Values estimated by a neural network for known or invented materials (not simulated directly):

Calculations on AlGa<sub>3</sub>As<sub>4</sub>O<sub>12</sub> [C2/c, #15] with ML-r²SCAN yield an energy separation to the next conduction band of 0.1 eV.
With ML-r2SCAN+rVV10, we obtain for SrYAsO [Pmc2<sub>1</sub>, #26] an energy separation to the next conduction band of 0.5 eV.
With ML-r2SCAN+rVV10, we obtain for C<sub>5</sub>H<sub>5</sub>CuN<sub>6</sub>O [P2<sub>1</sub>/c, #14] an energy separation to the next conduction band of 0.0 eV.
Calculations on RbVOF4 [C2/m] with ML-r2SCAN+rVV10 yield an energy separation to the next conduction band of 0.0 eV.